Estimates, from a fitted model

# ML-estimated formation enthalpy [eV/atom]; ML-estimated Debye temperature Θ_D [kelvins]; ML-estimated bulk modulus [GPa]; ML-estimated tensile modulus [GPa]; ML-estimated average volume per atom [Å³]
Mo$_3$SnSe$_{10}$W: -0.59 223 44.6 68 22
Hg(HO)$_2$: -0.75 179 28.6 28.9 11.5
Zr$_{3.39}$Ge$_{0.61}$: -0.41 289 106 136 22
Na$_2$WSe$_4$ [C2/m]: -0.75 143 16.2 17.5 28
Gd$_{2.96}$Hf$_{0.04}$Fe$_5$O$_{12}$: -2.6 494 157 183 12.1
Cu6Se5Cl2: -0.33 209 52 44.4 19.6
SrBr$_2$O$_6$: -0.8 257 31.9 41.7 16.4
SrRu$_2$: 0.11 217 121 94 19.2
K$_2$TaAuF$_{10}$: -2.7 201 21.4 29.8 15.9
Lu0.2Pr0.8VO4: -3.1 388 115 117 14.3
Au$_{15}$Si$_4$: -0.02 152 132 71 16.8
Cs$_2$La$_2$SnI$_{12}$: -1.4 96.8 9.9 13.2 47
cobalt(III) selenide [P$\bar{3}$m1]: -0.36 299 80 102 16.6
Cs$_4$CuCl$_6$: -1.9 133 14.5 16.0 34
C$_3$Ce$_2$Fe$_{17}$: -0.11 375 150 182 12.2
Mg3In2: -0.13 228 42.2 40.8 23
As$_5$Ga$_3$: -0.31 295 59 92 23
Al$_3$Rh: -0.67 478 138 190 15.0
La5Y3: -0.05 165 32.1 41.5 35
CsYF$_4$: -4.0 259 42.5 49.9 18.5
RbCaI$_3$: -1.8 125 13.8 17.6 43
Tl$_6$P$_4$S$_9$: -0.36 145 20.2 22.0 26
S$_2$Ba$_5$: -1.4 123 15.7 16.5 47
AlAs$_2$Cl$_9$: -1.1 156 7.7 11.9 29